These calculated values have been blurred a little, so none is exact

According to approximate HSE06, As on N's site next to a vacancy of Ga in wurtzite GaN [P63mc] (remark: As_N–v_Ga can rearrange into a lower defect) has a transition level above valence band (-1/-2) of 2.57 eV.
According to approximate HSE06, Mo migration by the interstitial mechanism in ZnS [F-43m] (zinc-blende, charge 0) (remark: At the highest saddle the closed shell isn't the lowest electronic state; If the spin changes on the way, to 4 unpaired electrons, the barrier in r2SCAN could be as low as 0.73 eV; If the spin changes on the way, to 4 unpaired electrons, the barrier in HSE06 could be as low as 0.77 eV; If the spin changes on the way, to 2 unpaired electrons, the barrier in r2SCAN in the smaller cell could be as low as 1.20 eV) has a migration barrier (in all three dimensions) of 1.65 eV.
At the approximate r²SCAN level, interstitial W (W_i) diffusion in diamond-cubic germanium [Fd-3m, No. 227] (+1 charge state, unpaired electrons: 1) (remark: The search reached its limit of time before it had tried every likely hop, so a lower path is likelier than usual; If the spin changes on the way, to 3 unpaired electrons, the barrier in r2SCAN in the smaller cell could be as low as 0.66 eV) shows a migration barrier (in all three dimensions) of 0.68 eV.
At the approximate HSE06 level, N_O-Al_In in bixbyite indium(III) oxide shows a binding energy (positive if they attract) (Al_In(0) + N_O(0) → Al_In–N_O(0)) of -0.05 eV.
According to approximate HSE06, V_As-Sn_In in CuAu-I ordered As2GaIn [P-4m2, No. 115] (atomically ordered alloy) has a transition level below conduction band (+2/0) of 0.78 eV.
At the approximate HSE06 level, Ti_Hf-Ca_Hf in monoclinic hafnia [P21/c, No. 14] (remark: the host may rearrange around Ca_Hf–Ti_Hf(0); the host may rearrange around Ca_Hf(0)) shows a binding energy (positive if they attract) (Ca_Hf(0) + Ti_Hf(0) → Ca_Hf–Ti_Hf(0)) of 0.11 eV.
At the approximate HSE06 level, Ga_Si-Ga_Si in α-quartz silicon dioxide shows a transition level below conduction band (0/-1) of 6.74 eV.
According to approximate r²SCAN, Cl migration by the interstitial mechanism in CaF2 [Fm-3m] (fluorite-type, charge +1) has a migration barrier (in all three dimensions) of 1.25 eV.